Machine-learning estimates, not calculations

ML-estimated r²SCAN+rVV10 run on TaSi2(0001) (P6422) on Pt2Si(101) (I4/mmm) finished: interfacial work of separation = 3.6 J m⁻²
ML-estimated r²SCAN+rVV10 run on TiRu(111) (Pm-3m) on Cd(0001) (P63/mmc) finished: interfacial work of separation = 2.7 J m⁻²
ML-estimated r²SCAN+rVV10 run on I4/mcm CuAl2(110) on P6/mmm FeSn(20-21) finished: interfacial work of separation = 2.1 J m⁻²
ML-estimated r²SCAN+rVV10 run on CoB(210) (Pnma) on SrMoO4(001) (I41/a) (remark: this method failed a lab check: work of separation) finished: interfacial work of separation = 0.8 J m⁻²
ML-estimated r²SCAN+rVV10 run on YPd3(111) (Pm-3m) on TaGe2(0001) (P6222) finished: interfacial work of separation = 3.1 J m⁻²
ML-estimated r²SCAN+rVV10 run on Sr(111) bonded to La2O3(0001) (remark: this method failed a lab check: a work of adhesion's change between two substrates) finished: interfacial work of separation = 0.7 J m⁻²
ML-estimated r²SCAN+rVV10 run on Ag(111) (Fm-3m) on MgAl2Se4(0001) (R-3m) (remark: this method failed a lab check: work of separation) finished: interfacial work of separation = 0.4 J m⁻²
ML-estimated r²SCAN+rVV10 run on AlInP2(001) (P-4m2) [zincblende (100)] on PbS(100) (Fm-3m) finished: interfacial work of separation = 0.6 J m⁻²